Estimated by a model fitted to DFT

{"formula": "m-HfO2", "case": "V_{Hf}-Ag_{Hf} pair", "xc": "ML-estimated HSE06", "remark": "shallow levels aren't counted", "transition level below conduction band (-4/-5) [eV]": 3.09}
{"formula": "beta-Ga2O3", "sg": "C2/m, monoclinic", "case": "S_{O}-Ag_{Ga} pair", "xc": "estimated HSE06", "remark": "shallow levels aren't counted", "transition level below conduction band (0/-2) [eV]": 1.67}